Surrogate-model predictions

According to surrogate r²SCAN+rVV10, L12 ThRh3(111)/rhombohedral Bi2GeTe4(0001) (remark: this method failed a lab check: work of separation) has a work per unit area to separate the interface into two free surfaces of 1.75 J/m².
According to surrogate r²SCAN+rVV10, monoclinic Pt3Si(10-1)/hexagonal BaAg5(11-21) has a work per unit area to separate the interface into two free surfaces of 2.33 J/m².
According to surrogate r²SCAN+rVV10, CuAu(101) bonded to orthorhombic perovskite-structured NaTaO3(010) (remark: this method failed a lab check: a work of adhesion's change between two substrates) has a reversible work per unit area to separate the interface into two free surfaces of 0.63 J/m².
According to surrogate r²SCAN+rVV10, perovskite KTaO3(110)/orthorhombic Sb2S3(100) has a work per unit area to separate the interface into two free surfaces of 0.55 J/m².
According to surrogate r²SCAN+rVV10, Fd-3m HfMo2(100) on Fm-3m NaF(100) (remark: this method failed a lab check: work of separation) has a work per unit area to separate the interface into two free surfaces of 0.86 J/m².
According to surrogate r²SCAN+rVV10, Fm-3m LaMg3(110) on R-3c Ba3W2O9(01-12) (remark: this method failed a lab check: work of separation) has a work per unit area to separate the interface into two free surfaces of 0.97 J/m².
At the surrogate r²SCAN+rVV10 level, Sr(111) on Ta2Si(112) (CuAl2 structure) (remark: this method has passed no lab check, and failed one on pairs that react) shows a reversible work per unit area to separate the interface into two free surfaces of 1.91 J/m².
According to surrogate r²SCAN+rVV10, bcc Na(110)/rock-salt KF(100) (remark: this method failed a lab check: work of separation) has a work per unit area to separate the interface into two free surfaces of 0.17 J/m².
According to surrogate r²SCAN+rVV10, Pm-3m YPd3(110) on R-3m NaInSe2(11-20) (remark: this method failed a lab check: work of separation) has a work per unit area to separate the interface into two free surfaces of 1.93 J/m².
According to surrogate r²SCAN+rVV10, monoclinic TaON(100)/orthorhombic GeAsSe(001) has a work per unit area to separate the interface into two free surfaces of 0.33 J/m².
According to surrogate r²SCAN+rVV10, monoclinic Ta2Se3(10-1)/cubic InP(110) (remark: this method failed a lab check: work of separation) has a work per unit area to separate the interface into two free surfaces of 0.33 J/m².
At the surrogate r²SCAN+rVV10 level, Pm-3m TbZn(111) on P-3m1 Ni2In3(0001) shows a work per unit area to separate the interface into two free surfaces of 2.61 J/m².